| crystal | symmetry | method | Poisson's coefficient ν |
|---|---|---|---|
| SrY6In8Ga4 | No. 8 | ML-r2SCAN meta-GGA | 0.261 |
| La6SrIr | C2/c | ML-r2SCAN meta-GGA | 0.265 |
| Tl4In11Sn3Te25Rh9S9 | No. 19 | ML-r2SCAN+rVV10 | 0.276 |
| Ho5Cu2In4 | No. 129 | ML-r2SCAN meta-GGA | 0.276 |
| TbBi2O4Br | No. 123 | ML-r2SCAN meta-GGA | 0.266 |
| CaGaSb | No. 62 | ML-r2SCAN meta-GGA | 0.279 |
| La3V6Ga3O2 | Amm2 | ML-r2SCAN meta-GGA | 0.261 |
| RbCuTeS3 | No. 33 | ML-r2SCAN+rVV10 | 0.257 |
| TiNb(AsO4)3 | No. 161 | ML-r2SCAN meta-GGA | 0.276 |
| Y6CrSn3Te3S8 | C2/m | ML-r2SCAN+rVV10 | 0.270 |
| Hf5Ta3Ga7Ni2Ir | No. 65 | ML-r2SCAN meta-GGA | 0.259 |
| HfTa2W4 | R-3m | ML-r2SCAN meta-GGA | 0.340 |
| La9ErInCu14 | No. 225 | ML-r2SCAN meta-GGA | 0.361 |
| ZrLaSn | P4/nmm | ML-r2SCAN meta-GGA | 0.293 |
| PtMgAl | No. 44 | ML-r2SCAN meta-GGA | 0.330 |
| AgCu2SbS4 | I-4 | ML-r2SCAN+rVV10 | 0.357 |
| Y6Mg7 | No. 166 | ML-r2SCAN meta-GGA | 0.254 |
| Sc2PdH2 | No. 139 | ML-r2SCAN meta-GGA | 0.326 |
| Bi3CeNbO9 | P21 | ML-r2SCAN meta-GGA | 0.245 |
| SrSn(AsO4)2 | No. 147 | ML-r2SCAN meta-GGA | 0.208 |
| CaB2TeO6 | No. 2 | ML-r2SCAN meta-GGA | 0.297 |
| NaTe13 | Fm-3c | ML-r2SCAN meta-GGA | 0.337 |
| SmAgBi2 | P4/nmm | ML-r2SCAN+rVV10 | 0.308 |
| Ba3Mn2HfO9 | No. 164 | ML-r2SCAN+U | 0.224 |